amorphous Sn43Zn36Ge21 oxide by ML-r2SCAN with HSE06's shift (remark: a learned potential made the glass; this method failed a lab check) → estimated Tauc gap 2.5 eV
AlP/GaAs$_{0.5625}$P$_{0.25}$Sb$_{0.1875}$ heterojunction, coherently strained to (001)-oriented InP by ML-HSE06 + spin-orbit coupling (remark: this method failed a lab check) → hole barrier from the first layer into the second -0.9 eV
MAX-phase Ti$_2$GaN(0001)/orthorhombic LaOS(111) by ML-r2SCAN+rVV10 (remark: this method failed a lab check) → work of separation 3.0 J/m²
TiS–Ga$_2$AsP(001) interface by ML-r2SCAN with HSE06 band edges (remark: this method failed a lab check) → electron barrier 1.1 eV